indium β-alumina (Al11InO17), (20-21) face, from the bulk band edges; ML-r²SCAN; ionization energy: 6.13 eV
AlBrCl4Cr2Se2 (P-1, No. 2), (101) face, from the bulk band edges; ML-r2SCAN+rVV10; ionization energy: 6.54 eV
AlCuHg2S4 (I-42m, No. 121), (102) face, from the bulk band edges; ML-r2SCAN+rVV10; ionization energy: 5.63 eV
AsBaNa (P6_3/mmc, No. 194), (10-10) face, from the bulk band edges; ML-r2SCAN+rVV10; ionization energy: 2.60 eV
ClH2N3Sr6 (P-3m1, No. 164), (01-12) face, from the bulk band edges; ML-r²SCAN; ionization energy: 2.96 eV
Fr12SrHg3Cl20 (P31c), (10-10) surface, from the bulk band edges; ML-r2SCAN+rVV10; ionization energy: 5.72 eV
Ca5N6Si2 (C2/m, No. 12), (100) face, from the bulk band edges; ML-r²SCAN; ionization energy: 2.43 eV
ZnSeO4 (zinc selenate) (P2_1/c, No. 14), (11-1) face, from the bulk band edges; ML-r²SCAN; ionization energy: 8.59 eV
Ca3P2 (P-3m1), (10-11) surface, from the bulk band edges; ML-HSE; ionization energy: 3.33 eV
GaLaOTe2 (C2/m, No. 12), (100) face, from the bulk band edges; ML-HSE; ionization energy: 5.08 eV
LiNbO3 (P4/mbm), (101) surface, from the bulk band edges; ML-HSE; ionization energy: 8.08 eV
Sr2CaMoN4 (Pmn21), (011) surface, from the bulk band edges; ML-HSE; ionization energy: 2.99 eV